Neural-network predictions for possibly hypothetical materials (not first-principles results).

Q: What does ML-r2SCAN give for a crystalline IrMo/a-HfO<sub>2</sub> gate stack (remark: a learned potential made the glass; this method failed a lab check)?
A: The Φ<sub>m</sub>,eff is 4.43 eV.

Task: estimate the ML-r2SCAN result for a Mn<sub>3</sub>Ti/a-Al<sub>2</sub>O<sub>3</sub> gate stack (remark: a learned potential made the glass; this method failed a lab check).
Answer: Φ<sub>m</sub>,eff 3.89 eV

Q: What does ML-r2SCAN give for a crystalline Rh/a-ZrO<sub>2</sub> gate stack, with 2 O/nm² at the interface (remark: a learned potential made the glass; this method failed a lab check)?
A: The Φ<sub>m</sub>,eff is 5.13 eV.

Task: estimate the ML-r2SCAN result for a Ti<sub>3</sub>Tl/a-HfO<sub>2</sub> gate stack, with 7 O/nm² at the interface (remark: a learned potential made the glass; this method failed a lab check).
Answer: Φ<sub>m</sub>,eff 3.72 eV

Task: estimate the ML-r2SCAN result for a largely disordered Au<sub>3</sub>Sr/a-HfO<sub>2</sub> gate stack (remark: a learned potential made the glass; this method failed a lab check).
Answer: Φ<sub>m</sub>,eff 3.86 eV

Q: What does ML-r2SCAN give for a Sb<sub>3</sub>Ta/a-HfO<sub>2</sub> gate stack (remark: a learned potential made the glass; this method failed a lab check)?
A: The Φ<sub>m</sub>,eff is 4.60 eV.

Task: estimate the ML-r2SCAN result for a NiCo/a-HfO<sub>2</sub> gate stack (remark: a learned potential made the glass; this method failed a lab check).
Answer: Φ<sub>m</sub>,eff 4.30 eV

Task: estimate the ML-r2SCAN result for a crystalline MoCoN<sub>2</sub>/a-HfO<sub>2</sub> gate stack, with 4.5 O/nm² at the interface (remark: a learned potential made the glass; this method failed a lab check).
Answer: Φ<sub>m</sub>,eff 5.21 eV

Task: estimate the ML-r2SCAN result for a crystalline MoC/a-Al<sub>2</sub>O<sub>3</sub> gate stack, with 4.5 O/nm² at the interface (remark: a learned potential made the glass; this method failed a lab check).
Answer: Φ<sub>m</sub>,eff 4.53 eV

Q: What does ML-r2SCAN give for a crystalline PtWC<sub>2</sub>/a-ZrO<sub>2</sub> gate stack (remark: a learned potential made the glass; this method failed a lab check)?
A: The Φ<sub>m</sub>,eff is 4.39 eV.

Task: estimate the ML-r2SCAN result for NbSn on amorphous Al2O3 with 2 O/nm² between them (remark: a learned potential made the glass; this method failed a lab check).
Answer: Φ<sub>m</sub>,eff 4.56 eV

Q: What does ML-r2SCAN give for an Ag<sub>3</sub>Pd/a-SiO<sub>2</sub> gate stack (remark: a learned potential made the glass; this method failed a lab check)?
A: The Φ<sub>m</sub>,eff is 4.08 eV.

Task: estimate the ML-r2SCAN result for a crystalline PdRe/a-Al<sub>2</sub>O<sub>3</sub> gate stack, with 4.5 O/nm² at the interface (remark: a learned potential made the glass; this method failed a lab check).
Answer: Φ<sub>m</sub>,eff 5.45 eV

Q: What does ML-r2SCAN give for a La<sub>3</sub>Cr/a-HfO<sub>2</sub> gate stack (remark: a learned potential made the glass; this method failed a lab check)?
A: The Φ<sub>m</sub>,eff is 3.30 eV.

Q: What does ML-r2SCAN give for a crystalline Ti<sub>3</sub>TaN<sub>4</sub>/a-Al<sub>2</sub>O<sub>3</sub> gate stack (remark: a learned potential made the glass; this method failed a lab check)?
A: The Φ<sub>m</sub>,eff is 3.32 eV.

Task: estimate the ML-r2SCAN result for a GaTa/a-SiO<sub>2</sub> gate stack (remark: a learned potential made the glass; this method failed a lab check).
Answer: Φ<sub>m</sub>,eff 4.34 eV

Task: estimate the ML-r2SCAN result for a V<sub>3</sub>Ba/a-Al<sub>2</sub>O<sub>3</sub> gate stack (remark: a learned potential made the glass; this method failed a lab check).
Answer: Φ<sub>m</sub>,eff 3.28 eV

Q: What does ML-r2SCAN give for a Tc<sub>3</sub>Ti/a-HfO<sub>2</sub> gate stack (remark: a learned potential made the glass; this method failed a lab check)?
A: The Φ<sub>m</sub>,eff is 3.97 eV.

Q: What does ML-r2SCAN give for a TiV/a-SiO<sub>2</sub> gate stack (remark: a learned potential made the glass; this method failed a lab check)?
A: The Φ<sub>m</sub>,eff is 3.77 eV.

Task: estimate the ML-r2SCAN result for Ni3La on amorphous HfO2 (remark: a learned potential made the glass; this method failed a lab check).
Answer: Φ<sub>m</sub>,eff 3.51 eV

Task: estimate the ML-r2SCAN result for a crystalline SnTiC<sub>2</sub>/a-ZrO<sub>2</sub> gate stack (remark: a learned potential made the glass; this method failed a lab check).
Answer: Φ<sub>m</sub>,eff 4.11 eV

Task: estimate the ML-r2SCAN result for a Cr<sub>3</sub>Ca/a-HfO<sub>2</sub> gate stack (remark: a learned potential made the glass; this method failed a lab check).
Answer: Φ<sub>m</sub>,eff 3.28 eV

Task: estimate the ML-r2SCAN result for a W<sub>3</sub>Tl/a-HfO<sub>2</sub> gate stack (remark: a learned potential made the glass; this method failed a lab check).
Answer: Φ<sub>m</sub>,eff 4.05 eV

Q: What does ML-r2SCAN give for a crystalline Lu<sub>3</sub>Ir/a-HfO<sub>2</sub> gate stack, with 4.5 O/nm² at the interface (remark: a learned potential made the glass; this method failed a lab check)?
A: The Φ<sub>m</sub>,eff is 3.38 eV.